Surrogate-model predictions

With ML-HSE06 hybrid DFT, we obtain for a Na interstitial complexed with a Co interstitial (Na_i–Co_i) in 4H-SiC (P6_3mc) (remark: shallow levels aren't counted) an ε(+1/+2) − Ev of 1.98 eV.

With estimated HSE06 hybrid DFT, we obtain for a Li interstitial complexed with Mo on the Hf site (Li_i–Mo_Hf) in monoclinic HfO2 (remark: shallow levels aren't counted) an ε(-2/0) − Ev of 5.19 eV.